A fitted model's guesses (not calculations)

- GaSb0.5As0.5/Al0.375Ga0.625As0.375Sb0.625 heterojunction on InP(001): ML-HSE06 with spin–orbit coupling (remark: this method failed a lab check) ΔE_c (second layer relative to the first layer) 0.41 eV
- TaMoN in contact with GaP(110): ML-r²SCAN interface energy per unit area 0.55 J/m²
- monoclinic Na2O16ReTc3Tl2 [P2_1, no. 4]: ML-r²SCAN estimated bandgap 2.85 eV
- orthorhombic magnesium indium oxide MgIn2O4 [Pnma, no. 62], neutral vacant O site, O-rich: ML-r²SCAN formation energy 4.17 eV